Surrogate-model predictions

We ran ML-estimated HSE06 on Ge on Zr's site next to interstitial C in monoclinic ZrO2 (P21/c) (remark: shallow levels aren't counted) and found that its transition level ε(4+/2+) measured from the VBM is 2.43 eV.
We ran ML-HSE06 on the As–As complex (AsSr–AsTi) in tetragonal strontium titanium trioxide (No. 140) (remark: shallow levels aren't counted) and found that its transition level ε(0/2-) measured from the VBM is 2.92 eV.
We ran ML-estimated HSE06 on the Mn–Na complex (MnMg–NaMg) in magnesium monoxide (MgO) (No. 225) (remark: shallow levels aren't counted) and found that its transition level ε(-/2-) measured from the VBM is 6.31 eV.
When the La–Fe complex (La_Ga–Fe_i) in wurtzite gallium mononitride is calculated with ML-HSE06 (remark: shallow levels aren't counted), the transition level ε(2+/+) measured from the VBM is 1.01 eV.
We ran ML-predicted HSE06 on the Li–Mg complex (LiZn–MgIn) in indium gallium zinc oxide (InGaZnO4) (No. 10) (long-range-ordered alloy) (remark: shallow levels aren't counted) and found that its transition level ε(-/2-) measured from the VBM is 1.09 eV.
We ran ML-estimated HSE06 on the Hf–La complex (HfB–LaB) in h-boron nitride (remark: shallow levels aren't counted) and found that its transition level ε(2+/+) measured from the VBM is 0.75 eV.
When P on S's site next to interstitial F in 2H-MoS2 (P63/mmc) is calculated with surrogate HSE06 (remark: shallow levels aren't counted), the transition level ε(-/2-) measured from the VBM is 0.43 eV.
When the Be–Sn complex (BeSi–SnSi) in diamond cubic elemental silicon (No. 227) is calculated with surrogate HSE06 (remark: shallow levels aren't counted), the transition level ε(0/-) measured from the VBM is 0.1 eV.
We ran estimated HSE06 on the Ca–C complex (Ca_Hf–C_i) in monoclinic hafnium(IV) oxide (No. 14) (remark: shallow levels aren't counted) and found that its transition level ε(2+/-) measured from the VBM is 3.37 eV.
When the As–Ta complex (AsAl–TaAl) in corundum (aluminum(III) oxide) is calculated with estimated HSE06 (remark: shallow levels aren't counted), the transition level ε(2-/3-) measured from the VBM is 7.63 eV.
We ran surrogate HSE06 on the C–Nb complex (CO–NbLa) in hexagonal lanthanum sesquioxide (No. 164) (remark: shallow levels aren't counted) and found that its transition level ε(+/0) measured from the VBM is 3.12 eV.
When the As–Br complex (AsO–BrO) in ordered Hf0.5Zr0.5O2 (No. 7) (long-range-ordered alloy) is calculated with ML-predicted HSE06 (remark: shallow levels aren't counted), the transition level ε(6+/4+) measured from the VBM is 1.6 eV.
We ran ML-HSE06 on Mo on In's site next to P on In's site in bixbyite In2O3 (Ia-3) (remark: shallow levels aren't counted) and found that its transition level ε(4+/3+) measured from the VBM is 1.74 eV.
When I on O's site next to Y on Ge's site in rutile GeO2 (P42/mnm) is calculated with ML-estimated HSE06 (remark: shallow levels aren't counted), the transition level ε(4+/2+) measured from the VBM is 0.44 eV.
When Zr on W's site next to interstitial Na in 2H-WSe2 (P63/mmc) is calculated with estimated HSE06 (remark: shallow levels aren't counted), the transition level ε(0/-) measured from the VBM is 0.17 eV.
When the Br–Hf complex (BrN–HfAl) in wurtzite aluminium nitride (No. 186) is calculated with ML-estimated HSE06 (remark: shallow levels aren't counted), the transition level ε(+/0) measured from the VBM is 4.65 eV.